Estimated by a model fitted to DFT

Calculations on Cl_int(+3) in 4H-SiC with ML-estimated HSE06 yield a migration enthalpy of 2.35 eV.